Surrogate-model predictions

When Ba on Si's site next to interstitial Cu in α-quartz SiO2 (P3221) is calculated with surrogate HSE06 (remark: shallow levels aren't counted), the transition level ε(+1/0) measured from the VBM is 2.41 eV.